Surrogate-model predictions

formula & theory & remark & W$_{sep}$ [J m-2] \\
\hline
Ir (001) coating on Ca-terminated CaZrO$_3$ (010) & ML-predicted r2SCAN+rVV10 & this method failed a lab check: a work of adhesion's change between two substrates & 1.5 \\
Sr (001) coating on LiAlO$_2$ (100) & ML-predicted r2SCAN+rVV10 & this method failed a lab check: a work of adhesion's change between two substrates & 0.4 \\
P-4m2 AlInP2(112) [zincblende (110)] on F-43m GaP(110) & ML-predicted r2SCAN+rVV10 & - & 2.1 \\
film of Ca (111) (Fm-3m) on CuInS$_2$ (101) (I-42d) & ML-predicted r2SCAN+rVV10 & this method failed a lab check: work of separation & 2.2 \\